* chromium dinitride in P-6m2, hexagonal: ML-DFT-HSE06 predicted VBM–CBM gap 1.02 eV